Surrogate-model predictions

orthorhombic Si2N2O, H atom at an interstitial site beside an extra, interstitial C atom by ML-HSE06 => neutral binding energy 3.07 eV
monoclinic Ga2O3, nearest-neighbor pair of a Li_i interstitial and Si on the Ga site by ML-predicted HSE06 => binding energy for E_F pinned at the conduction band's bottom -0.36 eV
ZnS, W atom at an interstitial site, q = 0, zinc-blende by ML-estimated r2SCAN => migration barrier 1.14 eV
rhombohedral LaAlO3, Cu substituting for Al as a nearest neighbour of the La-on-Al substitution by ML-HSE06 => energy released by the reaction Cu_Al(0) + La_Al(0) → Cu_Al–La_Al(0) 0.42 eV
monoclinic HfO2, Ba on Hf's site next to interstitial Co by ML-predicted HSE06 (remark: shallow levels aren't counted) => transition level above valence band (+1/0) 1.85 eV
θ-Al2O3, first-neighbour pair formed by the N-on-O substitution and Fe on the Al sublattice by estimated HSE06 (remark: shallow levels aren't counted) => transition level above valence band (+2/+1) 0.59 eV
HfSiO4, N interstitial, q = -1, zircon-type by estimated r2SCAN => diffusion barrier 1.27 eV
Si-I, one Si atom in an interstitial position as a nearest neighbour of the Ag-on-Si substitution by ML-predicted HSE06 => binding energy (positive if they attract) (Fermi level at mid-gap) 3.01 eV
bixbyite In2O3, Si on the In sublattice immediately neighbouring an extra Li atom between lattice sites by surrogate HSE06 => binding energy with the Fermi level at mid-gap 0.1 eV
anatase TiO2, fluorine replacing an oxygen atom paired with a Si_Ti substitution by ML-estimated HSE06 => association energy for F_O(+1) + Si_Ti(0) → F_O–Si_Ti(+1) 0.07 eV
InGaZnO4 (space group P2/m), Te on O's site next to a vacancy of In, an ordered alloy by ML-estimated HSE06 => pair binding energy (Te_O(0) + v_In(0) → Te_O–v_In(0)) 4.42 eV
cubic Y2O3, nearest-neighbour pair of one Zn atom in place of a host Y atom and Zn occupying one Y site by ML-estimated HSE06 => energy released by the reaction Zn_Y(-3) + Zn_Y(-1) → Zn_Y–Zn_Y(-4) -0.28 eV
alpha-quartz SiO2, complex of one Li atom in an interstitial position and the Ga_O substitutional defect at nearest-neighbour separation by ML-HSE06 (remark: shallow levels aren't counted) => +3/+2 level relative to the VBM 1.33 eV
monoclinic ZrO2, complex of substitutional C on the O site and K occupying one Zr site at nearest-neighbour separation by surrogate HSE06 => pair binding energy (C_O(0) + K_Zr(-3) → C_O–K_Zr(-3)) 0.86 eV
HfZrO4 (space group Pc), F atom occupying an O site beside B in place of one Hf atom, an ordered alloy by ML-estimated HSE06 (remark: shallow levels aren't counted) => depth of the 0/-2 level below the CBM 0.52 eV
diamond, O_C-Cl_i pair by surrogate HSE06 => energy released by the reaction O_C(-1) + Cl_i(0) → O_C–Cl_i(-1) 5.29 eV
zinc-blende GaAs (space group F-43m), P_Ga-V_Ga complex by estimated HSE06 => binding energy (positive if they attract) (P_Ga(+2) + v_Ga(-2) → P_Ga–v_Ga(0)) 1.41 eV
3C-SiC, nearest-neighbor pair of indium on the carbon site and substitutional cadmium on the carbon sublattice by ML-predicted HSE06 => fixed-charge binding energy for Cd_C(0) + In_C(+1) → Cd_C–In_C(+1) 1.44 eV
cubic Sc2O3, empty O lattice site paired with the Te_O substitutional defect at nearest-neighbour distance by ML-predicted HSE06 => binding energy in the neutral charge state 0.89 eV
wurtzite ZnO, Ag_Zn substitution paired with C in place of one Zn atom by ML-predicted HSE06 => binding energy at E_F = mid-gap 1.51 eV
2H-WS2 (space group P63/mmc), nearest-neighbour pair of La at a site normally held by W and a single In atom replacing W by ML-estimated HSE06 => reaction energy gain for In_W(-1) + La_W(-1) → In_W–La_W(-2) 0 eV
BeO (space group P63mc), Cr_i in charge state 0, wurtzite by estimated r2SCAN => kinetic barrier to long-range diffusion 1.18 eV
wurtzite GaN, Ge_Ga-Be_i pair by estimated HSE06 (remark: shallow levels aren't counted) => transition level below conduction band (+3/+1) 0.52 eV
wurtzite AlN, As at a N site next to Mn replacing an Al atom by ML-predicted HSE06 (remark: shallow levels aren't counted) => transition level above valence band (0/-1) 3.01 eV